Machine-learning estimates for known or invented materials (not calculations).

ScPO<sub>4</sub>(100)/CuZn(110) interface by ML-r²SCAN+rVV10 → equilibrium interfacial distance d<sub>0</sub> 2.16 Å
Ta-terminated TaB<sub>2</sub>(0001)/Os(0001) interface by ML-r²SCAN+rVV10 → equilibrium interfacial distance d<sub>0</sub> 2.23 Å
Sb<sub>2</sub>O<sub>3</sub>(100)/CuZn(110) interface by ML-r²SCAN+rVV10 → equilibrium interfacial distance d<sub>0</sub> 2.49 Å
Ir(001) on NbN(001) (rock salt structure) by ML-r²SCAN+rVV10 → equilibrium interfacial distance d<sub>0</sub> 2.09 Å
MoN-terminated MoN(11−20)/Ir(001) interface by ML-r²SCAN+rVV10 → equilibrium interfacial distance d<sub>0</sub> 1.96 Å
Sr-terminated SrVO<sub>3</sub>(001)/V(110) interface by ML-r²SCAN+rVV10 → equilibrium interfacial distance d<sub>0</sub> 2.21 Å
α-cristobalite-type SiO<sub>2</sub>(001)/NiAl(110) interface by ML-r²SCAN+rVV10 → equilibrium interfacial distance d<sub>0</sub> 1.44 Å
PbWO<sub>4</sub>(001)/Al(111) interface by ML-r²SCAN+rVV10 → equilibrium interfacial distance d<sub>0</sub> 1.94 Å
PtSi(210)/NiAl(110) interface by ML-r²SCAN+rVV10 → equilibrium interfacial distance d<sub>0</sub> 1.72 Å
Mo<sub>2</sub>B(101)/Tl(0001) interface by ML-r²SCAN+rVV10 → equilibrium interfacial distance d<sub>0</sub> 2.09 Å
YSi(010)/Al<sub>3</sub>Sc(111) interface by ML-r²SCAN+rVV10 → equilibrium interfacial distance d<sub>0</sub> 2.56 Å
Ta<sub>2</sub>O<sub>5</sub>(111)/TiAl(101) interface by ML-r²SCAN+rVV10 → equilibrium interfacial distance d<sub>0</sub> 1.17 Å
Mo<sub>2</sub>C(110)/Cd(0001) interface by ML-r²SCAN+rVV10 → equilibrium interfacial distance d<sub>0</sub> 1.93 Å
Pt3Sn(111) on Nb2C(01−11) (anti-CdI2 structure) by ML-r²SCAN+rVV10 → equilibrium interfacial distance d<sub>0</sub> 2.16 Å
Ta-terminated TaB<sub>2</sub>(0001)/Pb(111) interface by ML-r²SCAN+rVV10 → equilibrium interfacial distance d<sub>0</sub> 2.46 Å
SnO2-terminated BaSnO<sub>3</sub>(001)/V(110) interface by ML-r²SCAN+rVV10 → equilibrium interfacial distance d<sub>0</sub> 1.34 Å